Estimates, from a fitted model

For each compound: ML-estimated melting point T_m [K]; ML-estimated volume modulus [GPa]; ML-estimated Debye temperature [kelvins]; ML-estimated thermal expansion coefficient [10⁻⁶/K]
WMn2: 2015 231 400 11.7
Be$_6$K$_8$I$_2$O$_{17}$: 1216 51 384 23.4
LiSi$_{12}$: 1214 82 571 6.7
Mn$_3$Si$_3$BSeS$_3$: 1282 71 381 11.5
Ca2Pd: 1033 40.2 225 22.0
Ag$_3$Zr$_2$Er$_6$K$_3$S$_{16}$: 1571 56 242 12.0
SeF$_4$ (selenium tetrafluoride): 250 10.8 184 35.9
K$_3$Tl$_4$Si$_2$Bi$_5$Se$_{15}$: 864 25.3 146 20.3
SnEu$_2$P$_2$: 1545 47.3 245 14.8
PCl5: 252 7.5 160 33.6
Yb4Sn2Zr3Ge7: 1586 91 288 13.0
IrAl$_3$: 1780 150 389 10.1
ScGeCl$_7$: 490 11.6 187 25.0
Ag$_5$LuSrTe$_3$S$_2$: 1279 50 167 16.9
Sn$_{0.997}$Se$_{0.96}$S$_{0.04}$ (space group Pnma): 1032 33.2 190 16.0
CdSb$_2$: 723 34.4 175 8.9